Estimated by a model fitted to DFT

Formula	Theory	Remark	Work of separation [J/m²]
Pm-3m YB6(110) on P63/mmc Tm(10-10)	ML-r2SCAN+rVV10	-	3.61
Im-3m Li (100)/Pm-3n Nb3Ge (110) stack	ML-r2SCAN+rVV10	-	2.06
R-3 CaSnO3 (01-12)/Fm-3m Na2O (110) stack	ML-r2SCAN+rVV10	-	1.44
Pbcn Mo2C (101)/Fm-3m Pb (111) stack	ML-r2SCAN+rVV10	-	2.37
Pm-3m VIr3(111) on P4/mbm Nb3Si2(110)	ML-r2SCAN+rVV10	-	5.18
Pnma PdGe (111)/P4/nmm Ta2Se (001) stack	ML-r2SCAN+rVV10	-	0.96
Pt3Sn (111)/C-ended Ti3AlC (001) (antiperovskite type) interface	ML-r2SCAN+rVV10	this method has passed no lab check, and failed one on pairs that react	3.52
I-4 Zr3Te (110)/Fm-3m LiBr (100) stack	ML-r2SCAN+rVV10	this method failed a lab check: work of separation	0.76
P6/mmm AlB2 (10-11)/Fm-3m NaI (100) stack	ML-r2SCAN+rVV10	this method failed a lab check: work of separation	0.31
R-3m RbTmO2(10-11) on I4/m Ga2Te5(101)	ML-r2SCAN+rVV10	-	0.96
Pm-3m YMg (110)/F-43m ScAuSn (100) stack	ML-r2SCAN+rVV10	this method failed a lab check: work of separation	2.05
P6422 TaSi2 (10-11)/Im-3m Na (110) stack	ML-r2SCAN+rVV10	-	1.32
Ca (001)/N-ended Ti3AlN (001) (antiperovskite type) interface	ML-r2SCAN+rVV10	this method has passed no lab check, and failed one on pairs that react	1.41
P6/mmm NbAu2 (10-11)/I-42d CuInS2 (101) stack	ML-r2SCAN+rVV10	this method failed a lab check: work of separation	1.77
Pnma MgB4 (100)/P63mc MgTe (10-10) stack	ML-r2SCAN+rVV10	-	0.75
P63/mmc Re(0001) on I4122 CdAs2(110)	ML-r2SCAN+rVV10	this method failed a lab check: work of separation	2.51
P21/c Pt5Se4 (001)/Pnnm Pd2B (010) stack	ML-r2SCAN+rVV10	-	1.85
Pm-3m RuAl(110) on P63/mmc WSe2(0001)	ML-r2SCAN+rVV10	this method failed a lab check: work of separation	1.04
I-42m Cu2ZnGeSe4(001) on I4/mmm BaO2(001)	ML-r2SCAN+rVV10	-	0.59
Fm-3m KF(100) on I41/a SrZnF4(001)	ML-r2SCAN+rVV10	-	0.57
CuPd (110)/Ta2C (01−11) (anti-CdI2 type) interface	ML-r2SCAN+rVV10	this method has passed no lab check, and failed one on pairs that react	3.77
Cmmm Ta5B6 (010)/Cmcm Zr3AlN (001) stack	ML-r2SCAN+rVV10	-	4.04
R3m GeTe (11-20)/I-42m Cu2ZnGeSe4 (101) stack	ML-r2SCAN+rVV10	-	0.57
P21/c NdS2 (100)/P4/nmm PrOCl (001) stack	ML-r2SCAN+rVV10	-	0.92
Pnnm NiSb2 (101)/Cmcm CrB (010) stack	ML-r2SCAN+rVV10	-	2.83
R-3c Zr3O (0001)/Fd-3m Mg2GeO4 (111) stack	ML-r2SCAN+rVV10	this method failed a lab check: work of separation	4.47
Im-3m Fe (100)/P41212 Ti5Si4 (001) stack	ML-r2SCAN+rVV10	-	4.21
Pt3Sn (111)/TaN (10−10) (tungsten carbide structure) interface	ML-r2SCAN+rVV10	this method has passed no lab check, and failed one on pairs that react	1.57
Fm-3m Al (100)/R-3m RbYS2 (10-14) stack	ML-r2SCAN+rVV10	this method failed a lab check: work of separation	0.44
P-421m BaS3 (100)/Fmmm Cs2P3 (001) stack	ML-r2SCAN+rVV10	-	0.35
Ce (001)/YOF (0001) (rhombohedral oxyfluoride type) interface	ML-r2SCAN+rVV10	this method failed a lab check: a work of adhesion's change between two substrates	0.77
P63/mmc Tm (0001)/I41/amd TiO2 (101) stack	ML-r2SCAN+rVV10	this method failed a lab check: work of separation	3.07